Surrogate-model predictions

Q: What does ML-predicted r2SCAN+rVV10 give for I4/mmm Mn2Au(001) on Cmcm YSi(001)?
A: The work of separation is 2.32 J/m².

Task: estimate the ML-predicted r2SCAN+rVV10 result for Cu3Au(100) (Pm-3m) grown on PdSi(101) (Pnma).
Answer: work of separation 2.9 J/m²

Q: What does ML-predicted r2SCAN+rVV10 give for IrO2(110) (P4_2/mnm) grown on PbClF(001) (P4/nmm) (remark: this method failed a lab check: work of separation)?
A: The work of separation is 0.84 J/m².

Task: estimate the ML-predicted r2SCAN+rVV10 result for the SrHfO3(001) (orthorhombic perovskite structure)–Sc(0001) interface (remark: this method failed a lab check: a work of adhesion's change between two substrates).
Answer: work of separation 2.17 J/m²

Task: estimate the ML-predicted r2SCAN+rVV10 result for Fm-3m LaN(100) on P-31m BaSb2O6(10-12).
Answer: work of separation 1.48 J/m²

Task: estimate the ML-predicted r2SCAN+rVV10 result for the B-terminated TaB2(0001) (aluminium diboride structure)–Pd(111) interface (remark: this method has passed no lab check, and failed one on pairs that react).
Answer: work of separation 3.92 J/m²

Q: What does ML-predicted r2SCAN+rVV10 give for P42/mnm RuO2(100) on Imma BaAg2(112)?
A: The work of separation is 2.37 J/m².

Q: What does ML-predicted r2SCAN+rVV10 give for P63/mmc Mg(0001) on F-43m GaAs(110) (remark: this method failed a lab check: work of separation)?
A: The work of separation is 1.11 J/m².

Q: What does ML-predicted r2SCAN+rVV10 give for NdS(100) (Fm-3m) grown on W(100) (Im-3m)?
A: The work of separation is 2.27 J/m².

Q: What does ML-predicted r2SCAN+rVV10 give for Pt3Te4(0001) (R-3m) grown on HfTe2(0001) (P-3m1)?
A: The work of separation is 0.42 J/m².

Q: What does ML-predicted r2SCAN+rVV10 give for NbRu(101) (P4/mmm) grown on MgB2(0001) (P6/mmm)?
A: The work of separation is 5.52 J/m².

Task: estimate the ML-predicted r2SCAN+rVV10 result for FeCo(110) (Pm-3m) grown on ZnAl2S4(110) (Fd-3m) (remark: this method failed a lab check: work of separation).
Answer: work of separation 1.54 J/m²

Task: estimate the ML-predicted r2SCAN+rVV10 result for Pm-3m PrMg(111) on P-31m Ta2N(11-2-1).
Answer: work of separation 2.74 J/m²

Q: What does ML-predicted r2SCAN+rVV10 give for P63/mmc ZrNi3(10-11) on P63/mmc Mg(10-10)?
A: The work of separation is 3.36 J/m².

Q: What does ML-predicted r2SCAN+rVV10 give for ThN(100) (Fm-3m) grown on W5Si3(110) (I4/mcm)?
A: The work of separation is 2.47 J/m².

Q: What does ML-predicted r2SCAN+rVV10 give for Mo3Si(100) (Pm-3n) grown on ThN(100) (Fm-3m)?
A: The work of separation is 2.68 J/m².

Q: What does ML-predicted r2SCAN+rVV10 give for YSi2(11-20) (P6/mmm) grown on Hf2Si(211) (I4/mcm)?
A: The work of separation is 2.65 J/m².

Task: estimate the ML-predicted r2SCAN+rVV10 result for Ti3InN(100) (Pm-3m) grown on LiH(100) (Fm-3m) (remark: this method failed a lab check: work of separation).
Answer: work of separation 1.83 J/m²

Task: estimate the ML-predicted r2SCAN+rVV10 result for the Si3N4(10−10) (β-silicon nitride structure)–Ce(111) interface (remark: this method failed its lab check).
Answer: work of separation 2.5 J/m²

Task: estimate the ML-predicted r2SCAN+rVV10 result for C2/m NbTe2(20-1) on P-3m1 SnSe2(0001) (remark: this method failed a lab check: work of separation).
Answer: work of separation 0.33 J/m²

Q: What does ML-predicted r2SCAN+rVV10 give for YB2(11-20) (P6/mmm) grown on Ca2SnO4(101) (Pbam) (remark: this method failed a lab check: work of separation)?
A: The work of separation is 1.78 J/m².

Task: estimate the ML-predicted r2SCAN+rVV10 result for C(0001) (P6_3/mmc) grown on Mg4Nb2O9(0001) (P-3c1) (remark: this method failed a lab check: work of separation).
Answer: work of separation 0.2 J/m²

Task: estimate the ML-predicted r2SCAN+rVV10 result for Co(111) (Fm-3m) grown on Pd2Si(0001) (P-62m).
Answer: work of separation 3.6 J/m²

Q: What does ML-predicted r2SCAN+rVV10 give for Nb3Au(111) (Pm-3n) grown on SbI3(0001) (R-3) (remark: this method failed a lab check: work of separation)?
A: The work of separation is 1.82 J/m².

Q: What does ML-predicted r2SCAN+rVV10 give for Ta2AlC(0001) (P6_3/mmc) grown on As2Te3(001) (C2/m) (remark: this method failed a lab check: work of separation)?
A: The work of separation is 3.04 J/m².

Task: estimate the ML-predicted r2SCAN+rVV10 result for TlInSe2(110) (I4/mcm) grown on CeO2(111) (Fm-3m).
Answer: work of separation 0.62 J/m²

Q: What does ML-predicted r2SCAN+rVV10 give for Ba3MgNb2O9(11-20) (P-3m1) grown on TiS3(001) (P2_1/m)?
A: The work of separation is 0.4 J/m².

Task: estimate the ML-predicted r2SCAN+rVV10 result for RuAl(111) (Pm-3m) grown on HfZrO4(001) (P2_1) [ferroelectric hafnia (100)] (remark: this method failed a lab check: work of separation).
Answer: work of separation 2.11 J/m²

Task: estimate the ML-predicted r2SCAN+rVV10 result for the HfSi(210) (FeB structure)–Hf(0001) interface (remark: this method has passed no lab check, and failed one on pairs that react).
Answer: work of separation 3.9 J/m²

Q: What does ML-predicted r2SCAN+rVV10 give for Ti2N(110) (P4_2/mnm) grown on Nb5Te4(110) (I4/m)?
A: The work of separation is 2.3 J/m².

Task: estimate the ML-predicted r2SCAN+rVV10 result for Fd-3m NdMg2(111) on P63/mmc Pm(0001).
Answer: work of separation 1.96 J/m²

Q: What does ML-predicted r2SCAN+rVV10 give for P4/mmm K2PtCl4(001) on Pm-3m BaZrO3(100)?
A: The work of separation is 0.63 J/m².